Machine-learning estimates, not calculations

| Crystal | Theory | Remark | Result |
|---|---|---|---|
| Fm-3m Pt(100) on R-3 CaSnO3(10-14) | ML-estimated r²SCAN+rVV10 | this method failed a lab check: work of separation | work per unit area to separate the interface into two free surfaces 1.71 J/m2 |
| TiAl (101) on top of δ-MoN-type MoN (0001) | ML-estimated r²SCAN+rVV10 | this method has passed no lab check, and failed one on pairs that react | reversible work per unit area to separate the interface into two free surfaces 5.2 J/m2 |
| monoclinic NbTe2 (20-1)/orthorhombic Ir2Si (001) | ML-estimated r²SCAN+rVV10 | - | work per unit area to separate the interface into two free surfaces 1.23 J/m2 |
| R-3 Pd20Te7(01-12) on C2/m CuAl(001) | ML-estimated r²SCAN+rVV10 | - | work per unit area to separate the interface into two free surfaces 3.09 J/m2 |
| Pm-3n W(110) on Pbcn W2C(010) | ML-estimated r²SCAN+rVV10 | - | work per unit area to separate the interface into two free surfaces 5.82 J/m2 |
| tetragonal NbTe4 (111)/cubic TaIr3 (111) | ML-estimated r²SCAN+rVV10 | - | work per unit area to separate the interface into two free surfaces 2.45 J/m2 |
| orthorhombic Sb2Se3 (100)/cubic InP (100) | ML-estimated r²SCAN+rVV10 | - | work per unit area to separate the interface into two free surfaces 0.44 J/m2 |
| WC-type ZrTe (10-10)/cubic antiperovskite Sr3BiN (100) | ML-estimated r²SCAN+rVV10 | this method failed a lab check: work of separation | work per unit area to separate the interface into two free surfaces 0.87 J/m2 |
| cubic NiMnSb (111)/trigonal Er2O2Se (0001) | ML-estimated r²SCAN+rVV10 | this method failed a lab check: work of separation | work per unit area to separate the interface into two free surfaces 1.91 J/m2 |
| orthorhombic Nb5B6 (010)/B3 AlSb (110) | ML-estimated r²SCAN+rVV10 | this method failed a lab check: work of separation | work per unit area to separate the interface into two free surfaces 2.95 J/m2 |
| B1 NdTe (100)/CsCl-type TiRe (110) | ML-estimated r²SCAN+rVV10 | - | work per unit area to separate the interface into two free surfaces 2.49 J/m2 |
| hexagonal WC (10-11)/hexagonal C (0001) | ML-estimated r²SCAN+rVV10 | - | work per unit area to separate the interface into two free surfaces 1.2 J/m2 |
| cubic Laves phase MgCu2 (100)/orthorhombic ScGe (010) | ML-estimated r²SCAN+rVV10 | - | work per unit area to separate the interface into two free surfaces 2.03 J/m2 |
| rutile-type IrO2 (110)/tetragonal NbP (101) | ML-estimated r²SCAN+rVV10 | - | work per unit area to separate the interface into two free surfaces 3.19 J/m2 |
| Pnnm Pd2B(110) on R-3m TlBiS2(0001) | ML-estimated r²SCAN+rVV10 | this method failed a lab check: work of separation | work per unit area to separate the interface into two free surfaces 0.97 J/m2 |
| γ-Ni (111)/orthorhombic Y3TaO7 (110) | ML-estimated r²SCAN+rVV10 | this method failed a lab check: work of separation | work per unit area to separate the interface into two free surfaces 1.69 J/m2 |
| tetragonal TaO2 (110)/hexagonal Hf (0001) | ML-estimated r²SCAN+rVV10 | - | work per unit area to separate the interface into two free surfaces 3.63 J/m2 |
| B3 BeTe (111)B/cubic Si (111) | ML-estimated r²SCAN+rVV10 | - | work per unit area to separate the interface into two free surfaces 0.9 J/m2 |
| cubic NbO (100)/bcc Cs (100) | ML-estimated r²SCAN+rVV10 | - | work per unit area to separate the interface into two free surfaces 1.29 J/m2 |
| tetragonal ZnSiAs2 (110)/sulvanite-type Cu3VSe4 (110) | ML-estimated r²SCAN+rVV10 | - | work per unit area to separate the interface into two free surfaces 0.8 J/m2 |
| B2 LiTl (110)/ReO3-type ScF3 (110) | ML-estimated r²SCAN+rVV10 | this method failed a lab check: work of separation | work per unit area to separate the interface into two free surfaces 0.79 J/m2 |
| cubic Nb3Ge (100)/cubic MgTe2 (100) | ML-estimated r²SCAN+rVV10 | this method failed a lab check: work of separation | work per unit area to separate the interface into two free surfaces 2.52 J/m2 |
| orthorhombic Sr2Nb2O7 (010)/orthorhombic Sb2S3 (100) | ML-estimated r²SCAN+rVV10 | - | work per unit area to separate the interface into two free surfaces 0.29 J/m2 |
| hexagonal Hf (10-11)/TiO2 (100) [P42/mnm] | ML-estimated r²SCAN+rVV10 | this method failed a lab check: work of separation | work per unit area to separate the interface into two free surfaces 2.93 J/m2 |